Predictions of a model fitted to DFT for materials that may not exist (not first-principles results).

[ML-r2SCAN+rVV10] W2Be17 (R-3m): predicted band-gap energy = 0.00 eV